Predictions of a model fitted to DFT for materials that may not exist.

compound; symmetry; case; functional; energy to exchange two nearby atoms [eV]
Ni2HgSnS4; I-42m; Ni and Hg on each other's sites, charge: 0; ML-r2SCAN+rVV10; 0.40
C5H3N3O5; Pna2_1; H–C exchange defect, charge: 0; ML-DFT-r2SCAN; 0.85
Eu5Co3S12; P-62m; Eu and Co on each other's sites, charge: 0; ML-DFT-r2SCAN; 2.35
La2Mn2O3Se2; I4/mmm; La–Mn exchange defect, charge: 0; ML-DFT-r2SCAN; 3.03
Zn2InO2N; Cmc2_1; In–Zn exchange defect, charge: 0; ML-DFT-r2SCAN; 0.33
Cu3GeSe4; I-42m; Cu–Ge exchange defect, charge: 0; ML-DFT-r2SCAN; 1.17
Zr2Ti2C3; C2/m; Ti–Zr exchange defect, charge: 0; ML-DFT-r2SCAN; 0.35
Zr9Si7O32; I-42m; O and Si on each other's sites, charge: 0; ML-DFT-r2SCAN; 10.89
In8C; Pma2; C–In exchange defect, charge: 0; ML-DFT-r2SCAN; 2.83
thallium(I) carbonate; C2/m; Tl–C exchange defect, charge: 0; ML-DFT-r2SCAN; 3.25
Hg24Cd7MnSe32; Cm; Hg and Cd on each other's sites, charge: 0; ML-r2SCAN+rVV10; -0.06
YCo3B2; P6/mmm; B and Y on each other's sites, charge: 0; ML-DFT-r2SCAN; 6.22
AlV3As6P; P-42m; V–As exchange defect, charge: 0; ML-DFT-r2SCAN; 3.14
Al2Cu3Ag3Ge2S10; P2_1; Cu–Ge exchange defect, charge: 0; ML-DFT-r2SCAN; 1.74
Ga3Sn; Pm-3m; Ga–Sn exchange defect, charge: 0; ML-DFT-r2SCAN; 0.06
Ba3Mg2As4; C2/m; As–Mg exchange defect, charge: 0; ML-r2SCAN+rVV10; 3.25
Na3VO3S; R3c; S–Na exchange defect, charge: 0; ML-DFT-r2SCAN; 3.62
SrYAl3Ru4Au; Pm; Al and Ru on each other's sites, charge: 0; ML-DFT-r2SCAN; 0.87
KNaAl2Te4; P4/mcc; Al and Na on each other's sites, charge: 0; ML-DFT-r2SCAN; 2.36
Al4Zn2Ni3Ir18Pt4; Fmm2; Ir–Zn exchange defect, charge: 0; ML-DFT-r2SCAN; -0.11
Sr12La3GdO17; P3m1; Gd–Sr exchange defect, charge: 0; ML-DFT-r2SCAN; -0.24
Na2Cu2Zr3S8; C2/m; Zr and Na on each other's sites, charge: 0; ML-r2SCAN+rVV10; 1.56
Sr2In5Ge3Sb2; Pmmm; Sb–Ge exchange defect, charge: 0; ML-DFT-r2SCAN; 0.10
GeSb2As2Se8; P2_1/c; As–Ge exchange defect, charge: 0; ML-r2SCAN+rVV10; 0.96